Approximate values from a learned model for materials that may not exist.

With ML-r2SCAN+rVV10, we obtain for Y3AuHfTe7 in P63, no. 173 a m_n* parallel to the (001) plane of 0.96 m_0. Calculations on Sr3Bi2O6 in I4/mmm, no. 139 with ML-r²SCAN yield a m_n* parallel to the (001) plane of 0.36 m_0. Calculations on Y3TlO6 in R-3, no. 148 with ML-r²SCAN yield a m_n* parallel to the (001) plane of 0.60 m_0. Calculations on RbTl2YCl6 in R3, no. 146 with ML-r2SCAN+rVV10 yield a m_n* parallel to the (001) plane of 1.91 m_0.